Output of a DFT surrogate for real and hypothetical materials (not calculations):

a-In0.56Ta0.44O1.94
functional: ML-r²SCAN+rVV10
remark: a learned potential made the glass
material density: 7.5 g/cm^3

TaFeO4 in Cmmm, #65, (110) surface plane, from the bulk band edges
functional: ML-r²SCAN+U
E_vac − E_VBM: 7.7 eV

amorphous Zr50Si26Bi15Ti9 oxide
functional: ML-r²SCAN+rVV10
remark: a learned potential made the glass
formation energy: -3.1 eV/atom

monolayer tin monoxide contacted by Ti2CCl2
functional: ML-r²SCAN+rVV10 with HSE06 band edges
remark: this method failed a lab check
n-type barrier height: 2.6 eV